Estimates, from a fitted model

Columns: ML-estimated band gap [eV]; ML-estimated modulus of compression [GPa]; ML-estimated Debye characteristic temperature [K]
Al$_2$NiS$_2$Se$_2$ | 1.39 39.8 260
H$_{14}$RuC$_6$N$_6$ | 3.88 11.7 310
CdAg$_2$GeSe$_4$ | 1.42 49.5 180
SrHgSnSe$_4$ | 2.06 32.4 170
BiOBr$_{0.28}$I$_{0.72}$ | 1.78 39.6 150
Si$_6$I$_{10}$O$_7$ | 4.53 11.5 140
CsIn$_{0.31}$W$_{1.69}$O$_6$ | 3.50 61 270
NaSr$_2$Al(CN$_2$)$_4$ | 4.29 62 390
monoclinic NdSe$_2$ (neodymium diselenide) (P2$_1$/c) | 1.03 74 260
LiZnAsS4 | 2.60 30.3 280
BaCu2Ge0.21Se4Sn0.79 | 1.60 44.1 220
GaP$_3$N$_3$Cl$_9$ | 4.37 11.8 180
CsPrCuSe$_3$ | 1.45 31.6 180
Ce$_8$In$_2$S$_{15}$ | 1.56 71 280
Si$_{0.99}$Ge$_{0.01}$ | 1.11 95 620
Ge$_2$Sb$_2$Hg$_4$Se | 0.40 43.0 140
ZnHg$_3$(OBr$_2$)$_2$ | 2.52 25.2 120
GaAsSe$_4$ | 1.87 21.8 180
Cd0.01Ga0.99Sb0.97O0.03 | 0.63 57 260
Na0.4Li0.6InTe2 | 1.59 23.9 160
tetragonal Fe$_{10}$Se$_{14}$O (I4$_1$/acd) | 0.48 38.0 230
H$_8$P$_7$O$_2$F$_2$ | 3.95 11.7 260
Al$_{0.1}$Te$_{0.95}$Cd$_{0.9}$Sb$_{0.05}$ | 1.48 40.9 160
CsPdBr$_{0.4}$I$_{2.6}$ | 1.21 13.1 110
CsGeS$_4$Y | 3.26 25.1 210
GaTePO3 | 3.70 29.0 270
YNb(PbO$_3$)$_2$ | 3.06 99 320
CsBaPtCl5 | 2.63 16.9 140
Cs$_{0.05}$Rb$_{0.95}$Pb$_2$Br$_5$ | 3.50 14.4 120
K$_{0.3}$InH$_{0.7}$O$_2$ | 3.67 99 400
TbSrCuS$_3$ | 2.43 62 290
EuGdS$_3$ | 1.47 78 260